# A fitted model's guesses for known or invented materials (not first-principles results)

Compound	Symmetry	System	Method	Result
LuOF (lutetium oxyfluoride)	P4/nmm	Fe_Lu center	ML-r2SCAN, against HSE06's band edges	defect's deepest level, from the nearer band edge 2.46 eV
Ca₃Ge₂O₇	Fmm2	neutral v_Ca center, Ca-rich	ML-DFT-r2SCAN	unrelaxed formation energy 11.1 eV
Ca₂Pd₄PtGa₃ intermetallic	P4̄m2	-	ML-DFT-r2SCAN	least unscreened plasma energy over polarisations 3.70 eV
La₆Zn₈P₁₂Ir₉Rh	P4/nmm	-	ML-DFT-r2SCAN	resistivity times mean free path 28.1 ×10⁻¹⁶ Ω m²